Compound & Space group & Case & Functional & Remark & Result \\
\hline
Na$_3$BiPu$_2$S$_6$ & C2/m & - & ML-r²SCANh & - & clamped-ion dielectric permittivity ε(∞) 5.50 \\
As(01$\bar{1}$2)/1L WS$_2$ contact & - & - & ML-r²SCAN+rVV10 & - & unrelaxed separation energy per unit area 0.36 J m⁻² \\
WTeSe & P6$_3$mc & point defect Tb$_{\mathrm{W}}$ & an ML model of the study of a defect (r²SCAN, against HSE06's band edges) & further charges may be stable & E$_f$(defect) at E$_F$ = (E$_V$ + E$_C$)/2 for the most favorable chemical potentials 3.02 eV \\
Rh$_9$Mo$_4$Ni & P6$_3$/mmc & Mo/Rh site exchange, charge: 0 & ML-DFT (r2SCAN) & - & formation energy of a pair of neighbouring anti-site defects 0.67 eV \\
(120)-oriented BaMgFe$_3$Pd$_2$ surface & P2$_1$/c & - & ML-DFT (r2SCAN) & - & work function φ 3.10 eV \\
Mg(0001) on CaTiO3(001) (orthorhombic perovskite structure) & - & - & ML-r²SCAN+rVV10 with HSE06 band edges & - & φ$_{Bn}$ -0.03 eV \\
Y2MgSiO6 & P21/c & - & ML-r²SCAN+U & - & bulk modulus B 190 GPa \\
amorphous Hf67Lu19N8La6 oxide & - & - & ML-r²SCAN with HSE06's shift & a learned potential made the glass; this method failed a lab check & predicted Tauc gap 4.81 eV \\
film of Y$_{0.7}$Ga$_{0.3}$O$_{1.5}$ on 1L MoS$_2$ & - & - & ML-r²SCAN with hybrid band edges & a learned potential made the glass; this method failed a lab check & conduction-edge offset (barrier for electrons) 2.85 eV \\
glassy Ge$_{0.4}$Zn$_{0.32}$Si$_{0.15}$Sn$_{0.13}$O$_{1.68}$ & - & - & ML-DFT (r2SCAN) & a learned potential made the glass & ε(0) 9.3 \\
In$_{0.375}$Ga$_{0.625}$As/In$_{0.3125}$Ga$_{0.6875}$As$_{0.75}$P$_{0.25}$ heterostructure, pseudomorphic on Al$_{0.625}$Ga$_{0.375}$As(001) & - & - & ML-HSE06 + SOC & this method failed a lab check & ΔE$_c$ (In$_{0.3125}$Ga$_{0.6875}$As$_{0.75}$P$_{0.25}$ relative to In$_{0.375}$Ga$_{0.625}$As) 0.18 eV \\
double-layer LuHI & - & - & ML-r²SCAN+rVV10 & this method failed a lab check & ideal work of separation 0.247 J m⁻² \\
hexagonal Ba$_4$Ta$_2$O$_9$(0001) deposited on monoclinic BiVO$_4$(010) & - & - & ML-r²SCAN+rVV10 with HSE06 band edges & - & ΔE$_v$ (Ba$_4$Ta$_2$O$_9$ relative to BiVO$_4$) 1.54 eV \\
Cd$_3$TeO$_6$ & R$\bar{3}$ & - & ML-HSE06, on the structure from r²SCAN+U & - & clamped-ion dielectric permittivity ε(∞) 3.88 \\
C11H15N5O2 & P-1 & (01-1) surface & ML-r²SCAN+rVV10 & - & valence band maximum below the vacuum level 5.47 eV \\
Sc3Sn4Mo9IrPt3 & I-4 & - & ML-DFT (r2SCAN) & without LO-TO splitting & ω$_{max}$(Γ) 280 cm⁻¹ \\
Sr$_2$Pa$_2$O$_5$Se$_2$ & I4/mmm & - & ML-DFT (r2SCAN) & - & effective mass of electrons 12.7 m_e \\
monolayer PtTe2 on NiSi2(110) & - & - & ML-r²SCAN+rVV10 & - & unrelaxed separation energy per unit area 0.65 J m⁻² \\
Na$_4$NdSb$_7$Te$_{14}$Se$_2$ & P$\bar{6}$m2 & - & ML-r²SCAN+rVV10 & 4f levels left out & predicted electronic band gap 0.54 eV \\
Si(001)–YGa$_2$ interface & - & - & ML-r²SCAN with HSE06 band edges & this method failed a lab check & φ$_{Bn}$ 0.19 eV \\
Li$_5$InSn & R3m & - & ML-DFT (r2SCAN) & - & electron-phonon resistivity at 300 K 22.8 micro-ohm cm \\
Sr$_4$CaLa$_7$Pd$_4$ & I4/mmm & - & ML-DFT (r2SCAN) & - & ħω_p 2.02 eV \\
SiGe(001)–Pd$_3$Sn interface & - & - & ML-r²SCAN with HSE06 band edges & this method failed a lab check & φ$_{Bn}$ 0.73 eV \\
Al0.3125Ga0.6875As0.125Sb0.875/GaSb on In0.6Ga0.4As(001) & - & - & ML-HSE06 + SOC & this method failed a lab check & ΔE$_v$ (Al$_{0.3125}$Ga$_{0.6875}$As$_{0.125}$Sb$_{0.875}$ relative to GaSb) -0.24 eV \\